These calculated values have been blurred a little, so none is exact

{"formula": "monoclinic HfO2", "sg": "P21/c", "case": "Ca on Hf's site next to Ti on Hf's site", "xc": "approximate HSE", "remark": "the host may rearrange around Ca_Hf–Ti_Hf(+2); the host may rearrange around Ca_Hf(0)", "Eb for Ca_Hf^{0} + Ti_Hf^{+} + h⁺ ⇌ (Ca_Hf–Ti_Hf)^{2+} (energy cost of separating the pair) [eV]": 0.87}
{"formula": "h-BN", "sg": "P63/mmc", "case": "C on B's site next to Mg on B's site", "xc": "approximate HSE", "Eb for C_B^{+} + Mg_B^{0} ⇌ (C_B–Mg_B)^{+} (energy cost of separating the pair) [eV]": 0.78}
{"formula": "HZO", "sg": "Pc", "case": "complex formed by substitutional aluminum on the zirconium site and substitutional tungsten on the hafnium site, ordered mixed crystal", "xc": "approximate HSE", "double acceptor level (-/2-) below Ec [eV]": 0.85}
{"formula": "wurtzite GaN", "sg": "P63mc", "case": "Ca on Ga's site next to Sc on Ga's site", "xc": "approximate HSE", "Eb for Ca_Ga^{0} + Sc_Ga^{0} ⇌ (Ca_Ga–Sc_Ga)^{0} (energy cost of separating the pair) [eV]": -0.09}
{"formula": "α-quartz silica", "sg": "P3_221", "case": "complex formed by substitutional gallium on the silicon site and substitutional nitrogen on the oxygen site", "xc": "approximate HSE", "Eb for Ga_Si^{-} + N_O^{-} ⇌ (Ga_Si–N_O)^{2-} (energy cost of separating the pair) [eV]": -1.28}
{"formula": "IGZO", "sg": "P2/m", "case": "complex formed by substitutional aluminum on the gallium site and interstitial oxygen, ordered mixed crystal", "xc": "approximate HSE", "Eb for neutral pair from neutral constituents (energy cost of separating the pair) [eV]": 0.61}
{"formula": "hexagonal lanthanum oxide", "case": "complex formed by interstitial oxygen and interstitial oxygen", "xc": "approximate HSE", "remark": "the host may rearrange around O_i(+2)", "Eb for O_i^{0} + O_i^{2+} ⇌ (O_i–O_i)^{2+} (energy cost of separating the pair) [eV]": -0.09}
{"formula": "silicon-I", "case": "complex formed by a substitutional carbon dopant and interstitial hydrogen", "xc": "approximate HSE", "Eb for C_Si^{0} + H_i^{0} ⇌ (C_Si–H_i)^{0} (energy cost of separating the pair) [eV]": 1.04}
{"formula": "2H-WSe2", "sg": "P63/mmc", "case": "N on Se's site next to Nb on W's site", "xc": "approximate HSE", "Eb for N_Se^{0} + Nb_W^{-} + h⁺ ⇌ (N_Se–Nb_W)^{0} (energy cost of separating the pair) [eV]": -0.15}
{"formula": "zircon-type ZrSiO4", "case": "substitutional aluminum on the silicon site", "xc": "approximate HSE", "acceptor level (0/-) above Ev [eV]": -0.02}
{"formula": "zinc-blende cadmium telluride", "case": "complex formed by interstitial hydrogen and interstitial hydrogen", "xc": "approximate HSE", "Eb for H_i^{-} + H_i^{+} ⇌ (H_i–H_i)^{0} (energy cost of separating the pair) [eV]": 2.93}
{"formula": "4H-silicon carbide", "case": "complex formed by substitutional boron on the silicon site and substitutional gallium on the silicon site", "xc": "approximate HSE", "acceptor level (0/-) above Ev [eV]": 0.82}